These calculated values have been blurred a little, so none is exact

C in place of one B atom next to C replacing a B atom in cubic BN was studied in approximate HSE06, where its complex binding energy for total charge +2 equals -0.88 eV.